Estimated by a model fitted to DFT

[ML-predicted DFT-HSE06] SnO (P4/nmm), Cᵢ migration, tetragonal, q = 0: migration barrier = 1.48 eV
[ML-estimated DFT-r2SCAN] YF₃ (Pnma), Sᵢ migration, orthorhombic, q = 0: migration barrier = 0.59 eV
[ML-predicted DFT-r2SCAN] C (Fd3̄m), Feᵢ migration, diamond-cubic, q = +2: migration barrier = 2.11 eV
[ML-DFT-HSE06] GaAs, vacancy-mediated fluorine diffusion on the arsenic sublattice, q = +1: migration barrier = 2.5 eV
[ML-predicted DFT-HSE06] ZnO, vacancy-mediated germanium diffusion on the zinc sublattice, q = 0: migration barrier = 1.72 eV
[estimated DFT-HSE06] BAs (F4̄3m), Hfᵢ migration, zinc-blende, q = +2: migration barrier = 2.52 eV
[ML-estimated DFT-r2SCAN] CdTe, Nᵢ migration, q = +1: migration barrier = 0.85 eV
[ML-DFT-r2SCAN] LiTaO3 (R3c), As migration by the interstitial mechanism, rhombohedral, charge -1: migration barrier = 0.76 eV
[estimated DFT-r2SCAN] WS₂ (P6₃/mmc), interstitial vanadium diffusion, bulk 2H, q = 0: migration barrier = 1.4 eV
[ML-DFT-r2SCAN] TiN (Fm-3m), Ta migration by the vacancy mechanism, rock-salt, on N's site, paired with a vacancy of N: migration barrier = 4.02 eV
[ML-DFT-r2SCAN] AlN, vacancy-mediated tantalum diffusion on the aluminum sublattice, q = -2: migration barrier = 2.78 eV
[ML-predicted DFT-r2SCAN] Y₂O₃ (Ia3̄), Coᵢ migration, bixbyite, q = +2: migration barrier = 1.09 eV
[ML-estimated DFT-r2SCAN] SnO₂ (P4₂/mnm), Geᵢ migration, rutile, q = 0: migration barrier = 0.64 eV
[estimated DFT-r2SCAN] TaN (P6̄m2), vacancy-mediated potassium diffusion on the tantalum sublattice, WC-type: migration barrier = 3.96 eV
[surrogate DFT-r2SCAN] Sc₂O₃ (Ia3̄), Moᵢ migration, bixbyite, q = +3: migration barrier = 2.09 eV
[estimated DFT-r2SCAN] GaN, Mnᵢ migration, q = +3: migration barrier = 1.28 eV
[ML-DFT-HSE06] GeO₂ (P3₁21), vacancy-mediated bromine diffusion on the oxygen sublattice, α-quartz, q = +1: migration barrier = 3.64 eV
[ML-DFT-HSE06] SiO₂ (P3₂21), Geᵢ migration, α-quartz, q = +4: migration barrier = 0.69 eV
[ML-DFT-HSE06] Si2N2O (Cmc21), S migration by the vacancy mechanism, orthorhombic, on N's site, paired with a vacancy of N, charge -2: migration barrier = 4.94 eV
[surrogate DFT-HSE06] ZnS (F4̄3m), vacancy-mediated beryllium diffusion on the zinc sublattice, zinc-blende, q = -2: migration barrier = 1.54 eV
[surrogate DFT-r2SCAN] BeO (P63mc), Cl migration by the vacancy mechanism, wurtzite, on O's site, paired with a vacancy of O, charge +1: migration barrier = 5.02 eV
[ML-estimated DFT-r2SCAN] AlAs, vacancy-mediated bromine diffusion on the arsenic sublattice, q = +3: migration barrier = 2.47 eV
[ML-estimated DFT-HSE06] Al2O3 (C2/m), W migration by the interstitial mechanism, θ-phase, charge +4: migration barrier = 1.93 eV
[estimated DFT-HSE06] ZnTe, Cᵢ migration, q = +2: migration barrier = 0.85 eV
[estimated DFT-HSE06] LaAlO3 (R-3c), Nb migration by the interstitial mechanism, rhombohedral, charge +1: migration barrier = 1.71 eV
[ML-predicted DFT-HSE06] YOF (R3̄m), Asᵢ migration, rhombohedral, q = +3: migration barrier = 1.85 eV
[estimated DFT-r2SCAN] CaF₂ (Fm3̄m), Auᵢ migration, fluorite-type, q = +1: migration barrier = 1.02 eV
[surrogate DFT-HSE06] ZnSe, vacancy-mediated titanium diffusion on the zinc sublattice, q = -3: migration barrier = 1.56 eV
[estimated DFT-HSE06] GaSb (F-43m), P migration by the interstitial mechanism, zinc-blende, charge -1: migration barrier = 0.89 eV
[estimated DFT-r2SCAN] HfSiO4 (I41/amd), Mn migration by the interstitial mechanism, zircon-type, charge +2: migration barrier = 0.37 eV
[ML-estimated DFT-r2SCAN] InGaZnO4 (P2/m), Mn migration by the interstitial mechanism, ordered crystalline, charge +1: migration barrier = 0.58 eV
[ML-estimated DFT-r2SCAN] BN (P6₃/mmc), vacancy-mediated chlorine diffusion on the nitrogen sublattice, hexagonal, q = +3: migration barrier = 5.22 eV